Q: What does ML-hybrid DFT (HSE06) give for AgTiNbO5 (Pnnm)?
A: The ion-clamped dielectric constant is 4.68.

Task: estimate the ML-r2SCAN+rVV10 with HSE06 band edges result for a gallium-for-indium substitution (Ga_{In}) in ordered In0.2Al0.8Sb (Imm2) (Δμ at the growth limit of lowest defect ΔH_f) (remark: further charges may be stable).
Answer: formation energy (E_F = E_g/2) -0.08 eV

Q: What does ML-r2SCAN+rVV10 give for ErSbH2Au2Se2 (P-1) (at 300 K)?
A: The isotopically pure lattice thermal conductivity is 0.95 W/(m·K).

Task: estimate the ML-r2SCAN+rVV10 result for amorphous Ge32Sn31In19Zr18 oxide (remark: a learned potential made the glass).
Answer: Young's modulus of elasticity 106 GPa

Q: What does ML-r2SCAN+D3 give for a-Ge11Sb21Se68 (remark: a learned potential made the glass)?
A: The formation energy is -0.15 eV per atom.

Task: estimate the ML-r2SCAN+rVV10 result for amorphous Hf68Al25Zr7 oxide (remark: a learned potential made the glass).
Answer: formation energy -3.62 eV per atom

Q: What does ML-DFT (r2SCAN) give for Ga2Zn3CuMn2 (Fmmm)?
A: The shear modulus is 48.3 GPa.

Q: What does ML-r2SCAN+U give for Ni3P2O8 (P21/c)?
A: The predicted band gap is 3.81 eV.